Learned estimates of DFT results for real and hypothetical materials (not simulated directly):

[ML-r²SCAN on a learned potential's paths] Zr2Ta2Ti4Ga3Mo2C6 in Cmm2, gallium vacancy (V_Ga) diffusion, path: the easiest: migration energy = 1.17 eV
[ML-r²SCAN on a learned potential's paths] Ni7Ag in Fm-3m, interstitial nickel diffusion, path: the easiest: migration energy = 0.22 eV
[ML-r²SCAN on a learned potential's paths] BaCrC in P4/nmm, interstitial carbon diffusion, path: the easiest: migration energy = 1.12 eV
[ML-HSE06 on a learned potential's paths] chalcopyrite Ga0.5In0.5Sb, indium vacancy (V_In) diffusion, ion charge: 3, path: the easiest: migration energy = 1.60 eV
[ML-r²SCAN on a learned potential's paths] Sr2Ta5O9 in P4/mmm, O migration by the interstitial mechanism, path: the easiest: migration energy = 0.73 eV
[ML-HSE06 on a learned potential's paths] Sn6Ge2Bi2O19 in Immm, O migration by the vacancy mechanism, charge: -2, path: the easiest: migration energy = 1.01 eV
[ML-r²SCAN on a learned potential's paths] Mn6CN2 in P-31m, nitrogen vacancy (V_N) diffusion, path: the easiest: migration energy = 1.70 eV
[ML-HSE06 on a learned potential's paths] LiMg2AgAs2 in I-42d, arsenic vacancy (V_As) diffusion, path: the easiest: migration energy = 1.36 eV
[ML-HSE06 on a learned potential's paths] KLiPbO2 in C2/m, Pb migration by the interstitial mechanism, charge: 1, path: the easiest: migration energy = 0.30 eV
[ML-r²SCAN on a learned potential's paths] Sr2SnGe2 in P4/mbm, strontium vacancy (V_Sr) diffusion, path: the easiest: migration energy = 1.05 eV
[ML-HSE06 on a learned potential's paths] Sr2MnAsO6 in P21/m, Sr migration by the vacancy mechanism, charge: 2, path: the easiest: migration energy = 2.48 eV
[ML-r²SCAN on a learned potential's paths] SrBi2Ta2O9 in Cmc2_1, strontium vacancy (V_Sr) diffusion, ion charge: 2, path: the easiest: migration energy = 4.19 eV
[ML-HSE06 on a learned potential's paths] Bi2O3 in R-3m, oxygen vacancy (V_O) diffusion, ion charge: -2, path: the easiest: migration energy = 0.58 eV
[ML-r²SCAN on a learned potential's paths] ErScMn6Ge8 in Fddd, scandium vacancy (V_Sc) diffusion, path: the easiest: migration energy = 2.15 eV
[ML-HSE06 on a learned potential's paths] ZnSe in Fm-3m, selenium vacancy (V_Se) diffusion, ion charge: -2, path: the easiest: migration energy = 0.98 eV
[ML-r²SCAN on a learned potential's paths] AuZn in Pm-3m, gold vacancy (V_Au) diffusion, path: the easiest: migration energy = 0.58 eV